These calculated values have been blurred a little, so none is exact

{"formula": "4H-SiC", "sg": "P63mc", "case": "As on Si's site next to interstitial O", "xc": "approximate HSE06", "binding energy of the complex for As(Si)^{+1} + O(i)^{-2} ⇌ (As(Si)–O(i))^{-1} (positive = bound) [eV]": 0.81}
{"formula": "theta-alumina", "sg": "C2/m, No. 12", "case": "nitrogen-for-oxygen substitution adjacent to a silicon-for-aluminum substitution", "xc": "approximate HSE06", "binding energy of the complex for N(O)^{0} + Si(Al)^{+1} ⇌ (N(O)–Si(Al))^{+1} (positive = bound) [eV]": 0.05}
{"formula": "diamond cubic silicon", "case": "substitutional gold atom adjacent to a substitutional indium atom", "xc": "approximate HSE06", "binding energy of the complex for Au(Si)^{-1} + In(Si)^{-1} ⇌ (Au(Si)–In(Si))^{-2} (positive = bound) [eV]": 0.4}